Note: every value here is a machine-learned estimate of the named method's result; none was calculated or measured. Some random noise has been added.

System: Ni occupying one Ge site directly beside one Hf atom in an interstitial position in germanium; functional: ML-estimated HSE06; pair binding energy (neutral charge states, negative if unbound): about 2.0 eV.
The ML-estimated HSE06 value of the trapping energy (energy released when the neutral cluster binds one more neutral interstitial) for the complex formed when the Zn interstitial joins a monovacancy with two N substituted in its first shell in Ge (Fd-3m) is 4.0 eV.
Estimated incremental interstitial binding energy for the dopant-decorated vacancy Mg3V in Ge with Cu at an interstitial site attached (remark: all defects neutral) (ML-estimated HSE06): 2.0 eV.
System: the defect in Si (Fd-3m) made by adding the Ag_i defect to a cluster of two Se substituted next to a vacancy (remark: all defects neutral); functional: ML-estimated HSE06; stepwise interstitial binding energy: 3.3 eV.
The ML-estimated HSE06 data give the neutral-pair binding energy for the Nb-on-Si substitution directly beside Cl substituting for Si in Si (Fd-3m) as 1.8 eV.
ML-estimated HSE06 predicts the cluster binding energy (isolated neutral vacancy and dopants minus the neutral cluster) for a complex of one vacancy and one As and three Se on adjoining lattice sites in Si to be 10.0 eV.
In the ML-estimated HSE06 description of As substituting for Si and the Br_Si substitutional defect on neighbouring sites in SiGe (F-43m), the neutral-state binding energy is 0.6 eV.
Within the ML-estimated HSE06 approximation, the defect-pair binding energy for a single Sc atom replacing Si adjacent to the Zr interstitial in SiGe, ordered as zinc blende (the real alloy is random) (remark: all defects neutral) takes the value 2.1 eV.
If you need the total vacancy-dopant binding energy for a vacancy decorated with two B and two N on adjacent substitutional sites in Si (remark: all defects neutral), ML-estimated HSE06 gives 6.5 eV.
